Estimated by a model fitted to DFT

Calculations on Sn at a site normally held by Hf and the H interstitial on neighbouring sites in ferroelectric orthorhombic HfO2 with ML-HSE06 yield a binding energy for all-neutral constituents of 0.96 eV.